{"formula": "triclinic Na₂Zr₃Ta₂Bi₂O₁₅", "sg": "P1̄", "xc": "ML-DFT (r2SCAN)", "compression modulus [GPa]": 109}
{"formula": "amorphous Zn41Ge30W15Se14 oxide", "xc": "ML-r2SCAN with HSE06's shift", "remark": "a learned potential made the glass; this method failed a lab check", "predicted Tauc bandgap Eg [eV]": 4.24}
{"formula": "bilayer Li2Th(OH)6", "xc": "ML-r2SCAN+rVV10", "remark": "this method failed a lab check", "separation energy per unit area [J/m²]": 0.530}
{"formula": "Mg(0001) on Li2O(110) (antifluorite structure)", "xc": "ML-r2SCAN+rVV10 with HSE06 band edges", "ΦBn [eV]": 2.75}